Crystal	Functional	Remark	Result
amorphous ZrO2 on InSb	ML-r²SCAN with hybrid band edges	a learned potential made the glass; this method failed a lab check	conduction-band offset ΔEc (ZrO₂ relative to InSb) 2.7 eV
InGaAs₂ with an amorphous Nb₀.₆Ti₀.₄O₁.₆₇N₀.₄₂ overlayer	ML-r²SCAN with hybrid band edges	a learned potential made the glass; this method failed a lab check	conduction-band offset ΔEc (Nb₀.₆Ti₀.₄O₁.₆₇N₀.₄₂ relative to InGaAs₂) 1.1 eV
4H-SiC with an amorphous Ta₀.₆Zr₀.₄O₂.₃ overlayer	ML-r²SCAN with hybrid band edges	a learned potential made the glass; this method failed a lab check	conduction-band offset ΔEc (Ta₀.₆Zr₀.₄O₂.₃ relative to 4H-SiC) 0.3 eV
3C-SiC with an amorphous SiN₁.₀₄O₀.₄₄ overlayer	ML-r²SCAN with hybrid band edges	a learned potential made the glass; this method failed a lab check	conduction-band offset ΔEc (Si₁O₀.₄₄N₁.₀₄ relative to 3C-SiC) 2.9 eV
ML WS₂ with an amorphous Ta₀.₈Ho₀.₂O₂.₃ overlayer	ML-r²SCAN with hybrid band edges	a learned potential made the glass; this method failed a lab check; 4f levels left out	conduction-band offset ΔEc (Ta₀.₈Ho₀.₂O₂.₃ relative to WS₂) 1.0 eV
4H-SiC with an amorphous NdLaN₃ overlayer	ML-r²SCAN with hybrid band edges	a learned potential made the glass; this method failed a lab check; 4f levels left out	conduction-band offset ΔEc (NdLaN₃ relative to 4H-SiC) -0.8 eV
amorphous B2Si2O7 on InSb	ML-r²SCAN with hybrid band edges	a learned potential made the glass; this method failed a lab check	conduction-band offset ΔEc (B₂Si₂O₇ relative to InSb) 5.1 eV
GaN with an amorphous Sm₀.₆Ga₀.₄O₁.₅ overlayer	ML-r²SCAN with hybrid band edges	a learned potential made the glass; this method failed a lab check; 4f levels left out	conduction-band offset ΔEc (Sm₀.₆Ga₀.₄O₁.₅ relative to GaN) 1.1 eV
InP with an amorphous Ti₀.₉Ba₀.₁O₁.₉ overlayer	ML-r²SCAN with hybrid band edges	a learned potential made the glass; this method failed a lab check	conduction-band offset ΔEc (Ti₀.₉Ba₀.₁O₁.₉ relative to InP) 1.4 eV
3C-SiC with an amorphous B₂O₃ overlayer	ML-r²SCAN with hybrid band edges	a learned potential made the glass; this method failed a lab check	conduction-band offset ΔEc (B₂O₃ relative to 3C-SiC) 4.2 eV
4H-SiC with an amorphous Tm₀.₈Si₀.₂O₁.₁₆N₀.₂₉ overlayer	ML-r²SCAN with hybrid band edges	a learned potential made the glass; this method failed a lab check; 4f levels left out	conduction-band offset ΔEc (Tm₀.₈Si₀.₂O₁.₁₆N₀.₂₉ relative to 4H-SiC) 0.5 eV
GaN with an amorphous Sn₀.₃Hf₀.₇O₂ overlayer	ML-r²SCAN with hybrid band edges	a learned potential made the glass; this method failed a lab check	conduction-band offset ΔEc (Hf₀.₇Sn₀.₃O₂ relative to GaN) 0.6 eV
SiGe with an amorphous ZrO₂ overlayer	ML-r²SCAN with hybrid band edges	a learned potential made the glass; this method failed a lab check	conduction-band offset ΔEc (ZrO₂ relative to SiGe) 1.5 eV
SiGe with an amorphous TiO₂ overlayer	ML-r²SCAN with hybrid band edges	a learned potential made the glass; this method failed a lab check	conduction-band offset ΔEc (TiO₂ relative to SiGe) 0.4 eV
4H-SiC with an amorphous Ho₀.₅Zr₀.₅O₁.₇₁N₀.₁₉ overlayer	ML-r²SCAN with hybrid band edges	a learned potential made the glass; this method failed a lab check; 4f levels left out	conduction-band offset ΔEc (Ho₀.₅Zr₀.₅O₁.₇₁N₀.₁₉ relative to 4H-SiC) 0.2 eV
4H-SiC with an amorphous B₀.₆Ti₀.₄O₁.₇ overlayer	ML-r²SCAN with hybrid band edges	a learned potential made the glass; this method failed a lab check	conduction-band offset ΔEc (B₀.₆Ti₀.₄O₁.₇ relative to 4H-SiC) 0.5 eV
InAlAs₂ with an amorphous TiN₀.₃₆O₁.₄₅ overlayer	ML-r²SCAN with hybrid band edges	a learned potential made the glass; this method failed a lab check	conduction-band offset ΔEc (Ti₁O₁.₄₅N₀.₃₆ relative to InAlAs₂) 0.2 eV
GaN with an amorphous Ge₀.₇Pr₀.₃O₁.₈₅ overlayer	ML-r²SCAN with hybrid band edges	a learned potential made the glass; this method failed a lab check; 4f levels left out	conduction-band offset ΔEc (Ge₀.₇Pr₀.₃O₁.₈₅ relative to GaN) 1.3 eV
InSb with an amorphous La₀.₆P₀.₄O₁.₁₆N₀.₅ overlayer	ML-r²SCAN with hybrid band edges	a learned potential made the glass; this method failed a lab check	conduction-band offset ΔEc (La₀.₆P₀.₄O₁.₁₆N₀.₅ relative to InSb) 3.4 eV
4H-SiC with an amorphous ScSmO₃ overlayer	ML-r²SCAN with hybrid band edges	a learned potential made the glass; this method failed a lab check; 4f levels left out	conduction-band offset ΔEc (ScSmO₃ relative to 4H-SiC) 0.2 eV
Ga₂AsSb with an amorphous C₀.₁Hf₀.₉O₂ overlayer	ML-r²SCAN with hybrid band edges	a learned potential made the glass; this method failed a lab check	conduction-band offset ΔEc (Hf₀.₉C₀.₁O₂ relative to Ga₂AsSb) 2.6 eV
GaN with an amorphous Hf₀.₈Y₀.₂O₁.₉ overlayer	ML-r²SCAN with hybrid band edges	a learned potential made the glass; this method failed a lab check	conduction-band offset ΔEc (Hf₀.₈Y₀.₂O₁.₉ relative to GaN) 1.8 eV
GaN with an amorphous Hf₀.₃Si₀.₇O₂ overlayer	ML-r²SCAN with hybrid band edges	a learned potential made the glass; this method failed a lab check	conduction-band offset ΔEc (Si₀.₇Hf₀.₃O₂ relative to GaN) 3.5 eV
4H-SiC with an amorphous Sc₀.₈Ga₀.₂O₁.₅ overlayer	ML-r²SCAN with hybrid band edges	a learned potential made the glass; this method failed a lab check	conduction-band offset ΔEc (Sc₀.₈Ga₀.₂O₁.₅ relative to 4H-SiC) 0.5 eV
InGaP₂ with an amorphous Be₀.₇La₀.₃O₁.₁₅ overlayer	ML-r²SCAN with hybrid band edges	a learned potential made the glass; this method failed a lab check	conduction-band offset ΔEc (Be₀.₇La₀.₃O₁.₁₅ relative to InGaP₂) 2.4 eV
SiGe with an amorphous TaTbS₄ overlayer	ML-r²SCAN with hybrid band edges	a learned potential made the glass; this method failed a lab check; 4f levels left out	conduction-band offset ΔEc (TaTbS₄ relative to SiGe) 1.0 eV
ML WS₂ with an amorphous Tb₂O₃ overlayer	ML-r²SCAN with hybrid band edges	a learned potential made the glass; this method failed a lab check; 4f levels left out	conduction-band offset ΔEc (Tb₂O₃ relative to WS₂) 2.9 eV
amorphous Ti0.9Hf0.1O1.22N0.52 on GaN	ML-r²SCAN with hybrid band edges	a learned potential made the glass; this method failed a lab check	conduction-band offset ΔEc (Ti₀.₉Hf₀.₁O₁.₂₂N₀.₅₂ relative to GaN) 0.1 eV
InAs with an amorphous Ge₀.₂Ti₀.₈O₂ overlayer	ML-r²SCAN with hybrid band edges	a learned potential made the glass; this method failed a lab check	conduction-band offset ΔEc (Ti₀.₈Ge₀.₂O₂ relative to InAs) 2.2 eV
ML MoS₂ with an amorphous Y₀.₈Pr₀.₂O₁.₅ overlayer	ML-r²SCAN with hybrid band edges	a learned potential made the glass; this method failed a lab check; 4f levels left out	conduction-band offset ΔEc (Y₀.₈Pr₀.₂O₁.₅ relative to MoS₂) 3.5 eV
ML WSe₂ with an amorphous La₂O₃ overlayer	ML-r²SCAN with hybrid band edges	a learned potential made the glass; this method failed a lab check	conduction-band offset ΔEc (La₂O₃ relative to WSe₂) 3.1 eV
ML MoSe₂ with an amorphous Ta₀.₉Al₀.₁O₁.₇₅N₀.₄₄ overlayer	ML-r²SCAN with hybrid band edges	a learned potential made the glass; this method failed a lab check	conduction-band offset ΔEc (Ta₀.₉Al₀.₁O₁.₇₅N₀.₄₄ relative to MoSe₂) 0.5 eV